Estimates for ideal, clean interfaces

Compound  Theory  Remark  Ideal work of separation [J m⁻²]
orthorhombic RbO(011)/chalcopyrite AgAlTe2(110)  ML-estimated r²SCAN+rVV10  -  0.27
cubic InAs(110)/orthorhombic YAlO3(100)  ML-estimated r²SCAN+rVV10  -  0.59
cubic MgPd(110)/NaCl-type NaI(100)  ML-estimated r²SCAN+rVV10  this method failed a lab check: work of separation  0.47
Pmmn RuB2(110) on Fd-3m Si(100)  ML-estimated r²SCAN+rVV10  this method failed a lab check: work of separation  2.37
P63/mcm Ta5N6(10-10) on Im-3m K(100)  ML-estimated r²SCAN+rVV10  -  1.29
tetragonal MoO2(001)/cubic V3Sn(100)  ML-estimated r²SCAN+rVV10  -  3.49
orthorhombic IrGe(001)/orthorhombic Al4CO4(010)  ML-estimated r²SCAN+rVV10  this method failed a lab check: work of separation  0.95
body-centered cubic Ta(110)/rhombohedral CsICl2(10-11)  ML-estimated r²SCAN+rVV10  this method failed a lab check: work of separation  2.32
tetragonal AlInAs2(100) [zincblende (110)]/γ-Sr2GeSe4(100)  ML-estimated r²SCAN+rVV10  -  0.6
TiAl(101) bonded to HfN(110)  ML-estimated r²SCAN+rVV10  this method has passed no lab check, and failed one on pairs that react  3.35
Ti(0001) on MgWO4(010) (wolframite structure)  ML-estimated r²SCAN+rVV10  this method failed a lab check: a work of adhesion's change between two substrates  3.25
I-42d CaGeN2(001) on Pm-3m SrMnO3(100)  ML-estimated r²SCAN+rVV10  -  3.22
Al(111) bonded to Ti-terminated Ti5Si3(10−11)  ML-estimated r²SCAN+rVV10  this method has passed no lab check, and failed one on pairs that react  2.97
Cmc21 SrBi2Ta2O9(100) on Pnma SrSnO3(010)  ML-estimated r²SCAN+rVV10  -  1.83
orthorhombic Ag5SbS4(010)/rhombohedral RbDyS2(10-14)  ML-estimated r²SCAN+rVV10  -  0.62
Fd-3m ZrMo2(110) on Fm-3m NaCl(110)  ML-estimated r²SCAN+rVV10  this method failed a lab check: work of separation  0.89
hexagonal YCu5(11-21)/tetragonal FePt(001)  ML-estimated r²SCAN+rVV10  -  3.59
H-phase Ti2AlN(0001)/cubic ZrRh3(111)  ML-estimated r²SCAN+rVV10  -  5.16
Pm-3m TiRe(111) on P63/mmc AuSn(0001)  ML-estimated r²SCAN+rVV10  -  4.43
cubic TiIr3(100)/cubic NaF(100)  ML-estimated r²SCAN+rVV10  this method failed a lab check: work of separation  0.5
tetragonal Pt2Si(112)/tetragonal CuInSe2(110)  ML-estimated r²SCAN+rVV10  this method failed a lab check: work of separation  1.43
rhombohedral CaGa2As2(10-14)/α-Li3N(11-20)  ML-estimated r²SCAN+rVV10  -  1.43
P-6m2 MoP(10-10) on I41/a CaMoO4(112)  ML-estimated r²SCAN+rVV10  this method failed a lab check: work of separation  0.53
B2 YbIn(110)/tetragonal TaO2(110)  ML-estimated r²SCAN+rVV10  -  1.87
tetragonal Ir3Si(001)/orthorhombic HfSi(110)  ML-estimated r²SCAN+rVV10  -  4.92
cubic Sc3InN(100)/orthorhombic CdP2(010)  ML-estimated r²SCAN+rVV10  this method failed a lab check: work of separation  1.79
Tl(0001) bonded to MgB-terminated MgB2(10−14)  ML-estimated r²SCAN+rVV10  this method has passed no lab check, and failed one on pairs that react  1.3
orthorhombic YSi(001)/tetragonal NbPd3(001)  ML-estimated r²SCAN+rVV10  -  3.23
Pt(001) on Zr-ended SrZrO3(010) (orthorhombic perovskite structure)  ML-estimated r²SCAN+rVV10  this method failed a lab check: a work of adhesion's change between two substrates  1.59
rhombohedral Y2C(10-14)/orthorhombic CoGe2(110)  ML-estimated r²SCAN+rVV10  -  2.64
Na(110) on SiO2(0001) (quartz structure)  ML-estimated r²SCAN+rVV10  this method failed a lab check: a work of adhesion's change between two substrates  0.36
hexagonal Ti(10-11)/cubic ScAl3(100)  ML-estimated r²SCAN+rVV10  -  4.03